* LiLaAu₂ (P4/mmm): ML-r²SCAN permittivity at 633 nm (ε2) 11.3
* PtCu₅Al₂ (Pbam): ML-r²SCAN permittivity at 633 nm (ε2) 9.2
* Ti4NbAl3Cu5O18 (R-3m): ML-r²SCAN+U permittivity at 633 nm (ε2) 0.7
* Sr₂Ca₆IrPd (Fm3̄m): ML-r²SCAN permittivity at 633 nm (ε2) 9.4
* TaAg2As2Se (P-42m): ML-r²SCAN+rVV10 permittivity at 633 nm (ε2) 7.0
* Y₃V₄Si₆ (P3̄m1): ML-r²SCAN permittivity at 633 nm (ε2) 19.6
* AgCuNi2Se4 (I-42m): ML-r²SCAN+rVV10 permittivity at 633 nm (ε2) 11.0
* CuNi₅Te₈ (F4̄3m): ML-r²SCAN permittivity at 633 nm (ε2) 14.4
* TiBi₂SbO₈ (Cmmm): ML-r²SCAN permittivity at 633 nm (ε2) 0.9
* Sr₈Ga₃AgAs₁₂Pt₂₈ (P4̄m2): ML-r²SCAN permittivity at 633 nm (ε2) 17.7
* Hf₉C₂O₄ (P3̄c1): ML-r²SCAN permittivity at 633 nm (ε2) 14.0
* BaCuPd (Pnma): ML-r²SCAN permittivity at 633 nm (ε2) 12.8
* Ca₂Zn₃Al₂ (C2/m): ML-r²SCAN permittivity at 633 nm (ε2) 20.5
* Hf₂CdB (P6₃/mmc): ML-r²SCAN permittivity at 633 nm (ε2) 12.6
* La₃Rh₂Ir (C2/m): ML-r²SCAN permittivity at 633 nm (ε2) 19.9
* Hf₃NbCr₄ (Pmmm): ML-r²SCAN permittivity at 633 nm (ε2) 18.6
* Nb₂Co₃Al (P6₃/mmc): ML-r²SCAN permittivity at 633 nm (ε2) 27.8
* NbAsGa₂ (P4/mmm): ML-r²SCAN permittivity at 633 nm (ε2) 17.4
* CuZn₁₃ (C2/m): ML-r²SCAN permittivity at 633 nm (ε2) 37.4
* Co₂CuSi₂ (P4/mbm): ML-r²SCAN permittivity at 633 nm (ε2) 17.0
* CrAu₃ (Pm3̄m): ML-r²SCAN permittivity at 633 nm (ε2) 13.8
* Mg₄ScSn (P4/mmm): ML-r²SCAN permittivity at 633 nm (ε2) 25.4
* Ba₂PdNi₄Ga₃ (P4̄m2): ML-r²SCAN permittivity at 633 nm (ε2) 15.4
* CuRhSn (I4/mmm): ML-r²SCAN permittivity at 633 nm (ε2) 15.7
* Sr₂Ir₃Al₅ (Ibam): ML-r²SCAN permittivity at 633 nm (ε2) 15.1
* Ba₂Ag₄Ga₃Mg (P4̄m2): ML-r²SCAN permittivity at 633 nm (ε2) 14.6
* Cu₃ZnSi (R3̄m): ML-r²SCAN permittivity at 633 nm (ε2) 23.1
* Y₁₆Mg₂₁Sc₃In₈Ag₃₂ (P4̄m2): ML-r²SCAN permittivity at 633 nm (ε2) 11.9
* Sr₄Pd (I4₁/amd): ML-r²SCAN permittivity at 633 nm (ε2) 6.4
* SrCa₂In₂Si (Cmcm): ML-r²SCAN permittivity at 633 nm (ε2) 18.3
* ScTi2Mn3Nb6 (Fmmm): ML-r²SCAN permittivity at 633 nm (ε2) 26.2
* La₃PtIn (C2/m): ML-r²SCAN permittivity at 633 nm (ε2) 18.8